Output of a DFT surrogate for possibly hypothetical materials (not first-principles results)

- Pt3Sn (111) on Al2O3 (01−12) (corundum structure): ML-r²SCAN+rVV10 (remark: this method failed a lab check) work of separation 1.22 J/m²
- BaCa2Mn3Si2GeO15 (space group P-1): ML-r²SCAN+U hole mass 6.2 m_e
- trigonal AlPO4 (10-10) covered by CsCl-type LiTl (110), coincidence cell 2: ML-r²SCAN+rVV10 with HSE06 band edges (remark: this method failed a lab check) electron barrier 0.88 eV
- Mn-doped Rh at 600 K: ML-r2SCAN free energy of segregation to grain boundaries -0.13 eV
- tetragonal Mo4Cs4I9Br6Cl (space group I41/amd): ML-HSE06 predicted band gap 2.26 eV
- orthorhombic BiAlTe (space group Pnma): ML-r2SCAN predicted band gap 1.19 eV
- Ba3Zn9In2 (space group P63/mmc): ML-r2SCAN bulk modulus 43.1 GPa
- orthorhombic InSn3Sb4Ir4Pt4 (space group Pmm2): ML-r2SCAN bulk modulus 159 GPa